As4BeMgSn2 [I-4, tetragonal] | ML-DFT-r2SCAN | intensity of the strongest IR band: 668 km/mol
AlIrNiZr [F-43m, cubic] | ML-DFT-HSE06 | estimated direct gap Eg^dir: 0.76 eV